monoclinic Ca₃Mg₃AlSiRh₂ (#12) | ML-r²SCAN | bare plasma frequency ω_pl: 3.46 eV